orthorhombic Au4Mn4Ca3 (No. 71) was studied in ML-r2SCAN, where its K_0 equals 69 GPa.